Estimates, from a fitted model

Columns: ML-estimated heat conductivity [W/m·K]; ML-estimated rigidity [gigapascals]; ML-estimated energy of formation [eV/atom]
GaAs0.45P0.55: 21.8 51 -0.47
Mn0.75Co0.25: 16.9 80 -0.13
CuSbOCl2 (Cmcm): 0.86 18 -1.0
nickel metasilicate: 7.1 79 -2.4
orthorhombic Al2Ca5P6 (Pbam): 2.43 38 -1.2
CuYSr2F9: 1.68 33 -3.7
Li2YScF8: 4.31 35 -4.0
CoAsSCl2: 1.68 13 -0.66
Hg3NaK6Cl13: 0.58 6.3 -1.7
S2I: 1.98 6.7 0.01
tetragonal HLaSi3 (I4mm): 25.2 46 -0.41
SnAg2SrSe4: 0.494 14 -0.78
InSb0.51As0.49: 8.3 25 -0.20
Cu0.8Mo0.2Pd: 34.7 60 -0.10
Ag3Al3Li2K2Te8: 0.474 10 -0.72
EuSb2Te4: 0.74 18 -0.61